Estimates, from a fitted model

# ML-estimated elastic constant C12 [GPa]; ML-estimated ΔH_f [eV/atom]
Mn5La | 33.3 -0.08
SiRh3 | 193 -0.55
Dy2Zr2O7 [Fd-3m] | 104 -3.8
Pt3Mo5Ta6 | 160 -0.34
Cs0.8Rb0.2Mg2Cl5 | 12.9 -2.3
GaIn2Sb3 | 34.9 -0.16
Dy3Mn3As2P3 | 51 -1.2
Zr0.4Ti0.6O [Fm-3m] | 125 -2.9
RuBaF6 | 31.1 -2.9
Ta0.7W0.3 | 176 -0.06
rhombohedral RhNO3 [R-3c] | 72 -0.43
Ce0.2Y0.8 | 26.1 -0.06
In0.25B0.75As | 62 0.01
CaF3K | 22.8 -3.7
Ca2.99Mg0.01Al0.1Fe1.9Si3O12 | 89 -3.0
Cr2Se3O12 | 29.0 -1.2